Output of a DFT surrogate for possibly hypothetical materials

Q: What does ML-DFT-r2SCAN give for Eu4GeSiB4O14 (P1)?
A: The high-frequency relative permittivity is 3.69.

Task: estimate the ML-r2SCAN+U and HSE06 result for CoFr2O6Se2 (C2/m).
Answer: high-frequency relative permittivity 3.18

Task: estimate the ML-DFT-r2SCAN result for ZrSnGe10Bi16O48 (P21/m).
Answer: high-frequency relative permittivity 4.70

Task: estimate the ML-DFT-r2SCAN result for CsF6GeNa (Pbcm).
Answer: high-frequency relative permittivity 1.99

Task: estimate the ML-DFT-r2SCAN result for BaSnGe3O9 (R3m).
Answer: high-frequency relative permittivity 3.37

Q: What does ML-DFT-r2SCAN give for F2GaHO (Pnma)?
A: The clamped-ion permittivity ε_∞ computed with the r2SCAN functional is 2.50.

Q: What does ML-DFT-r2SCAN give for ordered Mg0.5Hg0.5Be2S3 (P-42_1m)?
A: The clamped-ion permittivity ε_∞ computed with the r2SCAN functional is 5.29.

Q: What does ML-DFT-HSE06 give for NbSeF (R3m)?
A: The high-frequency relative permittivity is 8.8.